Rough figures, taken from calculations and perturbed at random.

We report the approximate r²SCAN segregation energy from bulk InP for aluminum sitting on gallium or indium sites where the In₀.₅Ga₀.₅As layer meets the underlying InP(001) (1.43 × 10¹⁴ atoms per square centimeter) as about 0.03 eV.
For the segregation energy from bulk Si₀.₇₅Ge₀.₂₅ for the chlorine interstitial defect at the interface formed by Si₀.₇₅Ge₀.₂₅ on the (110) face of silicon (1.19 × 10¹⁴ atoms per square centimeter) (remark: the alloy is an ordered stand-in), the approximate HSE06 value is 0.0 eV.
Next is Sb in place of P at the interface of In0.5Al0.5P on In0.5Ga0.5P(001) (1.55×10¹⁴ per cm²), where approximate r²SCAN puts the segregation energy from bulk In₀.₅Ga₀.₅P at -0.02 eV.
At the approximate r²SCAN level, the segregation energy relative to bulk silicon for Br as an interstitial at the interface of Si0.5Ge0.5 on Si(111) (0.65×10¹⁴ per cm²) (remark: another sort of site lies lower; the alloy is an ordered stand-in) is -0.4 eV.
The short answer is that the approximate r²SCAN segregation energy from bulk GaAs for AlAs on (001) GaAs with Se substitution for As at the interface (0.78 × 10¹⁴ atoms per square centimeter) is about -0.01 eV.
The segregation energy from bulk Al₀.₂₅Ga₀.₇₅As for interstitial F at the Al₀.₂₅Ga₀.₇₅As/GaAs(001) interface (0.78 × 10¹⁴ atoms per square centimeter), according to approximate r²SCAN, is -0.1 eV.
Property: segregation energy from bulk Si₀.₅Ge₀.₅; system: Sb in place of Ge or Si at the interface of Si0.5Ge0.5 on Si(110) (1.19×10¹⁴ per cm²) (remark: the alloy is an ordered stand-in); approximate HSE06 value: about -0.05 eV.
As for Fe substituting for Al, Ga or In at the In₀.₅Al₀.₅P/In₀.₅Ga₀.₅P(001) interface (1.55 × 10¹⁴ atoms per square centimeter), the segregation energy from bulk In₀.₅Al₀.₅P with approximate r²SCAN comes out at about -0.09 eV.
For interstitial H at the InAs/GaSb(001) interface (1.33 × 10¹⁴ atoms per square centimeter), the approximate r²SCAN segregation energy from bulk InAs is 0.0 eV.
Here the segregation energy from bulk Al₀.₅Ga₀.₅As for Cu as an interstitial at the interface of Al0.5Ga0.5As on GaAs(001) (1.56×10¹⁴ per cm²) is given by approximate HSE06 as about 0.0 eV.
The entry for aluminum sitting on gallium or indium sites where the In₀.₅Ga₀.₅As layer meets the underlying InP(001) (1.43 × 10¹⁴ atoms per square centimeter) records the approximate HSE06 segregation energy from bulk InP as -0.03 eV.
